Surrogate-model predictions

Task: estimate the ML-predicted r²SCAN+rVV10 result for P6/mmm TiB2(0001) on Pm-3m SrHg(100).
Answer: work of separation 2.75 J/m^2

Q: What does ML-predicted r²SCAN+rVV10 give for Pbcn V2C(110) on Fm-3m ZrO2(110) (remark: this method failed a lab check: work of separation)?
A: The work of separation is 3.54 J/m^2.

Task: estimate the ML-predicted r²SCAN+rVV10 result for Ta5Si3(101) deposited on AlN(11-20) (remark: this method failed a lab check: work of separation).
Answer: work of separation 2.84 J/m^2

Task: estimate the ML-predicted r²SCAN+rVV10 result for SrMoO4(001) deposited on Si3Ge(110) [diamond structure (100)].
Answer: work of separation 1.46 J/m^2

Task: estimate the ML-predicted r²SCAN+rVV10 result for Hf(10-10) deposited on B6P(10-11) (remark: this method failed a lab check: work of separation).
Answer: work of separation 4.77 J/m^2

Task: estimate the ML-predicted r²SCAN+rVV10 result for the Ce(001)/VSi2(0001) (C40 structure) interface (remark: this method has passed no lab check, and failed one on pairs that react).
Answer: work of separation 2.97 J/m^2

Task: estimate the ML-predicted r²SCAN+rVV10 result for HfSiO4(100) deposited on SrCO3(001).
Answer: work of separation 0.56 J/m^2

Q: What does ML-predicted r²SCAN+rVV10 give for Fm-3m Co(100) on P6/mmm TaB2(10-12)?
A: The work of separation is 3.9 J/m^2.

Task: estimate the ML-predicted r²SCAN+rVV10 result for the Ir(111)/NaF(001) (rock salt structure) interface (remark: this method failed a lab check: a work of adhesion's change between two substrates).
Answer: work of separation 0.48 J/m^2

Task: estimate the ML-predicted r²SCAN+rVV10 result for P6222 NbSi2(10-11) on Fm-3m Pb(100).
Answer: work of separation 1.53 J/m^2

Q: What does ML-predicted r²SCAN+rVV10 give for Co2MnGa(110) deposited on Bi2O2Te(103) (remark: this method failed a lab check: work of separation)?
A: The work of separation is 1.61 J/m^2.

Task: estimate the ML-predicted r²SCAN+rVV10 result for LaScO3(001) deposited on GdScO3(001).
Answer: work of separation 3.25 J/m^2

Task: estimate the ML-predicted r²SCAN+rVV10 result for InTe(100) deposited on InNbO4(110) (remark: this method failed a lab check: work of separation).
Answer: work of separation 0.75 J/m^2

Task: estimate the ML-predicted r²SCAN+rVV10 result for Mn3Ga(001) deposited on ZrSi2(001).
Answer: work of separation 3.21 J/m^2

Q: What does ML-predicted r²SCAN+rVV10 give for P4/mmm FePt(100) on Fm-3m VH2(111)?
A: The work of separation is 3.66 J/m^2.

Task: estimate the ML-predicted r²SCAN+rVV10 result for Th(100) deposited on Ni2Si(100).
Answer: work of separation 3.99 J/m^2

Q: What does ML-predicted r²SCAN+rVV10 give for I4/mmm Pa(101) on Cmcm BaCu4S3(010) (remark: this method failed a lab check: work of separation)?
A: The work of separation is 1.96 J/m^2.

Task: estimate the ML-predicted r²SCAN+rVV10 result for fcc Co(110) deposited on cubic C(111) (remark: this method failed a lab check: work of separation).
Answer: work of separation 4.21 J/m^2

Task: estimate the ML-predicted r²SCAN+rVV10 result for ZrSiSe(001) deposited on YSe(100).
Answer: work of separation 0.96 J/m^2

Task: estimate the ML-predicted r²SCAN+rVV10 result for I4/mcm Fe2B(211) on Cmcm Fe3Al2Si4(021).
Answer: work of separation 3.86 J/m^2

Task: estimate the ML-predicted r²SCAN+rVV10 result for NbP(101) deposited on Ti3AlN(111).
Answer: work of separation 3.85 J/m^2

Task: estimate the ML-predicted r²SCAN+rVV10 result for I4/m Nb4N5(001) on R-3m HgIn(01-12).
Answer: work of separation 1.15 J/m^2

Q: What does ML-predicted r²SCAN+rVV10 give for cubic CdSe(100) deposited on MgF2(100)?
A: The work of separation is 0.27 J/m^2.

Q: What does ML-predicted r²SCAN+rVV10 give for NbPd3(101) deposited on Os(10-10)?
A: The work of separation is 6.12 J/m^2.